About these data: all values are estimated by a machine-learned model of the named method and are neither calculated nor measured. Some random noise has been added.

With exchange and correlation described by estimated HSE06, the pair binding energy (neutral charge states, negative if unbound) for Ge (Fd-3m) with one Hf atom in an interstitial position sitting right next to P substituting for Ge is 0.7 eV.
The segregation energy (final minus initial energy as the dopant leaves the semiconductor interior for the best interface site) obtained with estimated r2SCAN for one B atom in place of a host Ge atom in the interfacial region of Ta (bcc)/Ge(111) (remark: an idealized interface) is -0.94 eV.
Checked the estimated r2SCAN segregation energy per atom (most stable interface position minus a position inside the semiconductor) for the Bi-on-Si substitution at the plane of contact between ScPt and Si(111) (remark: an idealized interface) and got -1.2 eV.
For reference, the estimated r2SCAN impurity-modified work of separation for rock salt-type VN(001) coated with CuPd(110), with an amount of Ti equivalent to 0.17 ML at the boundary (remark: not checked against measurements) is about 1.5 J/m2.
Within estimated HSE06, the neutral-interstitial binding energy for the Zr interstitial trapped by a vacancy decorated with two N on adjacent substitutional sites in germanium comes to 4.9 eV.
The estimated HSE06 binding energy (drop in energy from two distant neutral defects to one neutral pair) for a pair of adjacent defects in Si comprising a single Al atom replacing Si and the Al interstitial is 2.1 eV.
The estimated HSE06 prediction for the binding energy (energy released when two neutral defects form a neutral pair) of monolayer MoS2 with C substituting for Mo sitting right next to Ta occupying one Mo site is 0.6 eV.
Property: interstitial trapping energy; system: the complex formed when O at an interstitial site joins a monovacancy with four Te substituted in its first shell in Si (remark: all defects neutral); estimated HSE06 value: 0.7 eV.
Note that the estimated HSE06 pair stabilization energy (energy saved by combining two neutral defects into a neutral complex) for SiGe (F-43m) containing the Cr-on-Si substitution and S at a site normally held by Ge as nearest neighbours is 2.4 eV.
